Approximate values: calculated results with some random noise added.

With the approximate HSE functional, the pair binding energy (Fermi level at the host's own trapped hole's level, isolated defects minus complex) for an Y–Li defect pair (Y_Hf–Li_i) in baddeleyite-type HfO2 (remark: the host may rearrange around Y_Hf(+1)) works out to -0.31 eV.
If you need the conduction-band offset (In0.5625Ga0.4375P0.5Sb0.5 minus Al0.9375Ga0.0625Sb) for the AlxGa1−xSb (x = 0.9375)/In0.5625Ga0.4375P0.5Sb0.5 heterojunction, coherently strained to (110)-oriented InAs, approximate HSE06+SOC gives -0.6 eV.
For the dopant energy at the interface relative to that in bulk InP for Be substituting for Ga or In at the In0.5Ga0.5As/InP(001) interface (0.72·10¹⁴ at./cm²), the approximate r²SCAN value is about -0.15 eV.
For the interfacial segregation energy (Ge bulk reference) for substitutional Mg on Ge or Si sites at the Si0.5Ge0.5/Ge(001) interface (0.78·10¹⁴ at./cm²) (remark: the alloy is an ordered stand-in), the approximate r²SCAN value is about 0.06 eV.
Approximate r²SCAN+rVV10 with HSE06 band edges | the 2D heterostructure MoSSe/PtTeS (remark: this method failed a lab check: barrier for holes) | valence-band offset (PtTeS minus MoSSe) | about -0.6 eV
At the approximate HSE level, the (+1/+3) thermodynamic transition level above the valence band edge for a Mg–Si defect pair (Mg_Si–Si_N) in β-Si3N4 is 2.20 eV.
With the approximate HSE06+SOC functional, the valence-band offset (Al0.875Ga0.125As0.5625P0.4375 minus Ge) for the Al0.875Ga0.125As0.5625P0.4375/Ge heterojunction, coherently strained to (110)-oriented GaAs works out to about -1.53 eV.
Approximate PBE0 | C on O's site next to W on In's site in bixbyite In2O3 (Ia-3) (remark: the host may rearrange around C_O–W_In(+8); C_O–W_In(+8) may not be converged; C_O–W_In(+7) has rearranged away from the named sites; the host may rearrange around C_O–W_In(+7); C_O–W_In(+7) may not be converged; a level of C_O–W_In may be missing) | (+7/+8) thermodynamic transition level above the valence band edge | 0.46 eV
The approximate r²SCAN+rVV10 with HSE06 band edges prediction for the electron Schottky barrier of a film of Re(0001) on CaZrO3(001) (orthorhombic perovskite structure) is about 1.71 eV.
For Al on Ga's site next to Zn on Ga's site in beta-Ga2O3 (C2/m), the pair binding energy (neutral pair from neutral constituents, isolated defects minus complex) at the approximate HSE level of theory is about 0.02 eV.
Within approximate r²SCAN+rVV10 with HSE06 band edges, the valence-band offset (ZrNI minus Bi2Te3) for Bi2Te3 on ZrNI (remark: this method failed a lab check: barrier for holes) comes to about 0.23 eV.
Using approximate r²SCAN, we find that the interfacial segregation energy (Si bulk reference) for H as an interstitial at the interface of Si0.75Ge0.25 on Si(110) (1.19×10¹⁴ per cm²) (remark: the alloy is an ordered stand-in) is about -0.01 eV.
When the Cu interstitial at the interface between Ge and the Si(111) substrate (1.95·10¹⁴ at./cm²) (remark: another sort of site lies lower) is treated with approximate r²SCAN, the interfacial segregation energy (Ge bulk reference) is -0.57 eV.
